Machine-learning estimates for materials that may not exist:

[ML-DFT-r2SCAN] CsKTcF6 (#163): hole eff. mass = 48 m_e